1. Li6CaTiO6 (space group P4/m, no. 83): ML-hybrid DFT (HSE06) estimated Eg 5.4 eV
2. B2P2H10 (space group P1, no. 1): ML-hybrid DFT (HSE06) estimated Eg 6.6 eV
3. DyLuCu2O4 (space group P-3m1, no. 164): ML-hybrid DFT (HSE06) (remark: 4f levels left out) estimated Eg 3.9 eV
4. Mg2CoSi2 (space group C2/m): ML-hybrid DFT (HSE06) estimated Eg 0.0 eV
5. FrKCl2 (space group R-3m, no. 166): ML-G0W0 with spin-orbit coupling estimated Eg 7.6 eV
6. La6Ga3Te7Mo3Ir3 (space group Cmmm, no. 65): ML-hybrid DFT (HSE06) estimated Eg 0.0 eV
7. SmPS (space group Pnma, no. 62): ML-hybrid DFT (HSE06) (remark: 4f levels left out) estimated Eg 0.7 eV
8. Sr6ZnSn2As2S6O2 (space group P-1): ML-hybrid DFT (HSE06) estimated Eg 2.1 eV
9. YEr2GeSi4 (space group Amm2, no. 38): ML-hybrid DFT (HSE06) (remark: 4f levels left out) estimated Eg 0.0 eV
10. ThSnO4 (space group Cmmm, no. 65): ML-G0W0 with spin-orbit coupling estimated Eg 4.5 eV
11. Li2AlRhO4 (space group P1, no. 1): ML-hybrid DFT (HSE06) estimated Eg 3.6 eV
12. La3Tl6OGeSi3 (space group P4mm, no. 99): ML-hybrid DFT (HSE06) estimated Eg 0.0 eV
13. V3Te2S2 (space group C2/m, no. 12): ML-hybrid DFT (HSE06) estimated Eg 0.2 eV
14. La2SnHfS5 (space group Cmc21): ML-hybrid DFT (HSE06) estimated Eg 0.0 eV
15. TaNb3S6 (space group R-3, no. 148): ML-hybrid DFT (HSE06) estimated Eg 0.1 eV
16. Na8Cd2HgAs6 (space group P31m): ML-GW (G₀W₀@r2SCAN) estimated Eg 0.8 eV
17. CsAlTe3 (space group P-1, no. 2): ML-HSE06+D3 estimated Eg 2.0 eV
18. Sr6Hf8Nb3O14 (space group I4/mmm, no. 139): ML-HSEsol estimated Eg 0.0 eV
19. K8H4Cl3O4F (space group P2): ML-hybrid DFT (HSE06) estimated Eg 5.4 eV
20. AgZnGaSe3 (space group Cc, no. 9): ML-hybrid DFT (HSE06) estimated Eg 1.5 eV
21. C8H6F3N5O2 (space group P-1, no. 2): ML-hybrid DFT (HSE06) estimated Eg 4.2 eV
22. FrSeF6 (space group R-3m, no. 166): ML-hybrid DFT (HSE06) estimated Eg 1.7 eV
23. C15H9BrCl2O (space group P21, no. 4): ML-hybrid DFT (HSE06) estimated Eg 3.6 eV
24. Cs2TlAs3F12 (space group P-1, no. 2): ML-hybrid DFT (HSE06) estimated Eg 6.0 eV
25. K2GdScS4 (space group Ccc2, no. 37): ML-hybrid DFT (HSE06) estimated Eg 3.0 eV
26. C14H20N2O (space group P-1): ML-hybrid DFT (HSE06) estimated Eg 4.4 eV
27. NbO(AsO4) (space group P4/n, no. 85): ML-hybrid DFT (HSE06) estimated Eg 4.9 eV
28. Rb3U3Cu2AgS9 (space group P1): ML-hybrid DFT (HSE06) estimated Eg 1.7 eV
29. HgAu2SiSnSe3 (space group Cm, no. 8): ML-hybrid DFT (HSE06) estimated Eg 0.3 eV
30. MnVZnSbPt2O12 (space group P-1, no. 2): ML-hybrid DFT (HSE06) estimated Eg 1.8 eV
31. ZnGaRhO4 (space group P4122): ML-hybrid DFT (HSE06) estimated Eg 3.4 eV
32. YGa2N3 (space group Cmc21, no. 36): ML-G0W0 with spin-orbit coupling estimated Eg 3.2 eV